Machine-learning estimates, not calculations

According to ML-predicted HSE06, substitutional Ti on the Mo site adjacent to the Ti-on-Mo substitution in 2H-MoS2 (P63/mmc) has an energy released by the reaction Ti_Mo(-1) + Ti_Mo(0) → Ti_Mo–Ti_Mo(-1) of 0.29 eV. At the estimated HSE06 level, S on O's site next to interstitial Cl in cubic Y2O3 (Ia-3) shows a fixed-charge binding energy for S_O(+2) + Cl_i(+1) → S_O–Cl_i(+3) of 0.88 eV. At the ML-HSE06 level, a nearest-neighbor pair of the In vacancy and Hf in place of one In atom in zinc-blende InP shows a binding energy (positive if they attract) (between neutral defects) of 1.24 eV. According to surrogate HSE06, the B_Ge-S_Si pair in SiGe, ordered as zinc blende (the real alloy is random) (remark: shallow levels aren't counted) has a position of the 0/-1 level above the VBM of 0.97 eV.